Machine-learning estimates, not calculations

{"compound": "wurtzite GaN", "system": "+4 state of diffusing Mn interstitials", "method": "ML-estimated r2SCAN", "migration enthalpy [eV]": 1.95}
{"compound": "orthorhombic Si2N2O", "system": "single F atom replacing N as a nearest neighbour of the La-on-Si substitution", "method": "ML-estimated HSE06", "remark": "shallow levels aren't counted", "+1/-1 transition level relative to the CBM (downward) [eV]": 2.9}